These calculated values have been blurred a little, so none is exact.

[approximate HSE06] The impurity segregation energy (interface minus bulk In0.5Al0.5As) for Fe in place of Al, Ga or In at the interface of In0.5Al0.5As on In0.5Ga0.5As(001) (1.44×10¹⁴ per cm²) is about -0.09 eV.
Density functional theory with approximate HSE06 puts the E(+/0) - E_VBM for selenium substituting for sulfur complexed with hydrogen at an interstitial site in molybdenite (molybdenum(IV) sulfide) (#194) at about 1.5 eV.
Based on approximate r2SCAN, the impurity segregation energy (interface minus bulk In0.5Ga0.5P) for N incorporated on the P sublattice at the In0.5Al0.5P-on-In0.5Ga0.5P(001) interface (2D concentration of 0.78×10¹⁴ atoms per cm²) is estimated at -0.65 eV.
The approximate r2SCAN functional places the energy change on moving the impurity from the interior of GaN to the interior of In0.25Ga0.75N for Mn_Ga or Mn_In at the In0.25Ga0.75N/GaN(0001) interface (2D concentration of 2.85×10¹⁴ atoms per cm²) (remark: a nearly equal site gives another shift) at -0.1 eV.
Approximate r2SCAN+rVV10 with HSE06 band edges puts the conduction band offset (InSb relative to AgAlSe2) for InSb (110) [F-43m]/AgAlSe2 (101) [I-42d] at -0.52 eV.
Note on tin on a lattice site complexed with hydrogen at an interstitial site in elemental silicon (Si): E(+/-) - E_VBM with approximate r2SCAN is about 0.30 eV.
In the case of carbon substituting for oxygen complexed with niobium substituting for zirconium in monoclinic zirconium oxide (remark: C_O–Nb_Zr(+7) may not be converged), the metastable E_CBM - E(7+/6+) from approximate HSE06 is 2.71 eV.
Checked the approximate HSE06 metastable E_CBM - E(+/0) for hydrogen at an interstitial site in elemental silicon (Si) and got 0.12 eV.
The approximate r2SCAN+rVV10 with HSE06 band edges value of the conduction band offset (WSeS relative to Mo0.75W0.25Te2) for the 2D heterostructure WSeS/Mo0.75W0.25Te2 is -0.34 eV.
What does approximate r2SCAN give for the pair binding energy for (Li_Ga-Mn_Ga)³⁻ from Li_Ga²⁻ + Mn_Ga⁻ (positive if bound) of lithium substituting for gallium complexed with manganese substituting for gallium in gallium(III) nitride (GaN)? -0.80 eV.
If you need the pair binding energy for neutral defects (positive if bound) for germanium on a lattice site complexed with nitrogen on a lattice site in diamond (carbon), approximate HSE06 gives 0.77 eV.
In approximate HSE06, the pair binding energy for EF at midgap (positive if bound) associated with As on Si's site next to N on Si's site in diamond cubic Si (Fd-3m) is about 1.43 eV.
The approximate HSE06 prediction for the pair binding energy for neutral defects (positive if bound) of fluorine substituting for oxygen complexed with zinc substituting for gallium in β-gallia (#12) is about 4.2 eV.
The approximate HSE06 data give the pair binding energy for neutral defects (positive if bound) for oxygen substituting for sulfur complexed with selenium substituting for sulfur in 2H-molybdenum(IV) sulfide (#194) as about 0.28 eV.
The predicted metastable E_CBM - E(2-/3-) for Si on Zr's site next to interstitial F in monoclinic ZrO2 (P21/c) (remark: some electrons of Si_Zr–F_i(-3) may be the host's own; Si_Zr–F_i can rearrange into a lower defect), using approximate HSE06, is 0.2 eV.
For the 2D heterostructure WSi2N4/Mo0.25W0.75S2, approximate r2SCAN+rVV10 with HSE06 band edges gives the conduction band offset (WSi2N4 relative to Mo0.25W0.75S2) as 0.42 eV.
For a system consisting of antimony on a lattice site complexed with tin on a lattice site in elemental silicon (Si), the approximate r2SCAN ΔE relative to the closest pair (lowest found, q = +1, d = 5.45 Å) is 0.3 eV.
